These calculated values have been blurred a little, so none is exact

Formula; Space group; System; Functional; Remark; Result
hexagonal GaN; -; substitutional Ge on the Ga site in the first coordination shell of O at a site normally held by N; approximate HSE06; -; binding energy of the neutral pair 0.85 eV
wurtzite AlN; -; Ge on the Al site next to interstitial H; approximate HSE06; -; stabilization energy of the pair in Ge_Al(+1) + H_i(-1) → Ge_Al–H_i(0) 0.3 eV
monoclinic ZrO2; P21/c; La_Zr-Si_Zr complex; approximate HSE06; -; pair binding energy at total charge -1 0.67 eV
wurtzite ZnO; P63mc; nearest-neighbor pair of a vacancy on the Zn site and an In_Zn substitution; approximate HSE06; -; binding energy of the pair in charge state +1 0.32 eV
monoclinic HfO2; P21/c; Mg_Hf-V_O pair; approximate HSE06; -; binding energy (positive if they attract) (between neutral defects) 6.96 eV
β-Ga2O3; C2/m; nearest-neighbor pair of titanium on the gallium site and a F_O substitution; approximate HSE06; -; association energy for F_O(+1) + Ti_Ga(0) → F_O–Ti_Ga(+1) -0.01 eV
cubic BAs; F-43m; V_As defect in the first coordination shell of the Si-on-As substitution; approximate HSE06; "Si_As–v_As(0) can rearrange into a lower defect; v_As(+1) can rearrange into a lower defect"; binding energy (positive if they attract) (Si_As(-1) + v_As(+1) → Si_As–v_As(0)) 0.31 eV
silicon; -; Al_Si substitutional defect immediately neighbouring Zn on the Si sublattice; approximate HSE06; -; binding energy of the complex formed via Al_Si(-1) + Zn_Si(0) → Al_Si–Zn_Si(-1) 0.59 eV
4H-SiC; P63mc; Ti on Si's site next to a vacancy of Si; approximate HSE06; "Ti_Si–v_Si can rearrange into a lower defect; v_Si can rearrange into a lower defect"; fixed-charge binding energy (q = -2) 0.59 eV
θ-Al2O3; C2/m; Si_Al-Si_Al complex; approximate HSE06; -; reaction energy gain for Si_Al(+1) + Si_Al(+1) → Si_Al–Si_Al(+2) -0.13 eV
HfZrO4; Pc; V_O-H_i pair, an ordered alloy; approximate HSE06; the atom fills the vacancy; binding energy (attraction positive) for v_O(0) + H_i(+1) → v_O–H_i(+1) 2.43 eV
alpha-BeO; -; Li_Be-Li_Be pair; approximate HSE06; -; binding energy (positive if they attract) (Li_Be(-1) + Li_Be(-1) → Li_Be–Li_Be(-2)) -0.87 eV